Surrogate-model predictions

When a film of tantalum disilicide (0001) [P6₄22] on titanium nickel tin (110) [F4̄3m] is calculated with surrogate r²SCAN+rVV10 (remark: this method failed a lab check: work of separation), the work of separation is 3.44 J m-2.

When a film of aluminum antimonide (100) [F4̄3m] on Cu₂CdSnTe₄ (001) [I4̄2m] is calculated with surrogate r²SCAN+rVV10, the work of separation is 1.6 J m-2.

When the yttrium (0001)–Al₂SiO₅ (001) interface is calculated with surrogate r²SCAN+rVV10 (remark: this method failed a lab check: a work of adhesion's change between two substrates), the work of separation is 2.2 J m-2.

When a film of Hf₃Si₂ (111) [P4/mbm] on scandium digermanide (010) [Cmcm] is calculated with surrogate r²SCAN+rVV10, the work of separation is 3.28 J m-2.

When a film of platinum manganese (101) [P4/mmm] on chromium nitride (100) [Fm3̄m] is calculated with surrogate r²SCAN+rVV10 (remark: this method failed a lab check: work of separation), the work of separation is 2.35 J m-2.

We ran surrogate r²SCAN+rVV10 on a film of Cu₂SnTe₃ (121) [Imm2] on silicon disulfide (100) [Ibam] (remark: this method failed a lab check: work of separation) and found that its work of separation is 0.17 J m-2.

We ran surrogate r²SCAN+rVV10 on a film of germanium telluride (100) [Fm3̄m] on tellurium dioxide (101) [P4₁2₁2] and found that its work of separation is 0.39 J m-2.

When a film of Ta₂AlC (0001) [P6₃/mmc] on SrN₆ (011) [Fddd] is calculated with surrogate r²SCAN+rVV10 (remark: this method failed a lab check: work of separation), the work of separation is 2.02 J m-2.

We ran surrogate r²SCAN+rVV10 on a film of cobalt aluminide (100) [Pm3̄m] on thallium bismuth sulfide (011̄2) [R3̄m] (remark: this method failed a lab check: work of separation) and found that its work of separation is 2.97 J m-2.

We ran surrogate r²SCAN+rVV10 on a film of Ag₂BaSnS₄ (100) [I222] on strontium fluoride (111) [Fm3̄m] and found that its work of separation is 0.45 J m-2.

When a film of Cu₂SiS₃ (010) [Cc] on germanium monosulfide (001) [Pnma] is calculated with surrogate r²SCAN+rVV10, the work of separation is 0.53 J m-2.

We ran surrogate r²SCAN+rVV10 on Fm-3m TaN(100) on C2/m CuAl(11-2) and found that its work of separation is 2 J m-2.

We ran surrogate r²SCAN+rVV10 on a film of bismuth (0001) [R3̄m] on lithium peroxide (0001) [P6₃/mmc] (remark: this method failed a lab check: work of separation) and found that its work of separation is 0.41 J m-2.

When Pnma GeS(100) on I4/mcm BaTe2(100) is calculated with surrogate r²SCAN+rVV10, the work of separation is 0.4 J m-2.

When a film of gallium arsenide (111)B [F4̄3m] on sodium yttrium sulfide (0001) [R3̄m] is calculated with surrogate r²SCAN+rVV10, the work of separation is 0.78 J m-2.

We ran surrogate r²SCAN+rVV10 on a film of TmAu (111) [Pm3̄m] on gallium (111) [Cmce] and found that its work of separation is 2.46 J m-2.